These calculated values have been blurred a little, so none is exact

approximate HSE predicts that Mg on Hf's site next to Zr on Hf's site in HfO2 (Pca21) has a binding energy Eb for Fermi energy at mid-gap (energy released on pairing) of 0.15 eV.